Ba₃Ni₅Al₆ (Pmmn); ML-r²SCAN; unscreened plasma frequency 2.87 eV
MgSe/Ga₀.₅Al₀.₅P heterojunction, (110) orientation, at the in-plane lattice constant of InP; ML-HSE06+SOC (remark: this method failed a lab check); valence band offset (MgSe relative to Al₀.₅Ga₀.₅P) -1.52 eV
BaIr₂Si₂(112) surface (I4/mmm); an ML model of the study of adsorption in HSE06+D4 (starting from r²SCAN's structures); HSE06+D4 adsorption energy of oxygen -0.90 eV
CoGa₃(010) surface (Cmcm); ML-RPBE; H adsorption energy (RPBE) -0.13 eV